Estimated by a model fitted to DFT

[estimated r2SCAN+rVV10] Sn(101) deposited on CuAu₃(110): work of separation = 2.1 J/m²
[estimated r2SCAN+rVV10] CaSnF₆(011̄2) deposited on SrZnO₂(001): work of separation = 1.4 J/m²
[estimated r2SCAN+rVV10] CoSi(111) deposited on Cu₂O(111) (remark: this method failed a lab check: work of separation): work of separation = 2.2 J/m²
[estimated r2SCAN+rVV10] HoHg(111) deposited on PbSe(100) (remark: this method failed a lab check: work of separation): work of separation = 1.8 J/m²
[estimated r2SCAN+rVV10] LaRh(010) deposited on VTc(110): work of separation = 3 J/m²
[estimated r2SCAN+rVV10] Nb(110) deposited on P(010) (remark: this method failed a lab check: work of separation): work of separation = 3.2 J/m²
[estimated r2SCAN+rVV10] P-3m1 SrZn2P2(0001) on I4122 CdAs2(100): work of separation = 0.6 J/m²
[estimated r2SCAN+rVV10] Pbcn W2C(101) on C2/m CuNbO3(110) (remark: this method failed a lab check: work of separation): work of separation = 2.7 J/m²